Neural-network predictions

compound; space group; system; theory; remark; result
Ta2Co2Ni3Pt5; Pmmm, No. 47; -; ML-r2SCAN; -; phonon-limited resistivity at 300 K 24 μΩ cm
Se91W9 glass; -; -; ML-r²SCAN with HSE06's shift; "a learned potential made the glass; this method failed a lab check"; predicted Tauc gap 1.4 eV
Na4Al4Si19; I-43m, No. 217; -; ML-r2SCAN; -; mean electron mass 0.4 m_e
AlP1−xSbx (x = 0.1875)/Al0.1875Ga0.8125As0.75P0.25 grown on In0.1875Ga0.8125P(001); -; -; ML-HSE06 with spin–orbit coupling; this method failed a lab check; hole barrier from the first layer into the second -0.3 eV
Mn; I-43m; dilute Ni solute; ML-r2SCAN; -; heat of solution from its element -0.5 eV
Ir3PdGe4; Pm, No. 6; (10-2) facet; ML-r2SCAN; -; surface energy 1.6 J/m2
ScSiWO6; P42nm, No. 102; -; ML-HSE06; -; predicted band gap 2.2 eV
LaScO3/La0.5Bi0.5ScO3 on CaHfO3(001); -; -; an ML model of a dielectric-dependent hybrid with spin–orbit coupling; this method failed a lab check; electron barrier from the first layer into the second -1.6 eV